BaZnTe2O7 (#40), (Te_Zn + Zn_Te) defect complex, charge: 0 by ML-DFT (r2SCAN) -> energy to exchange two nearby atoms 3.02 eV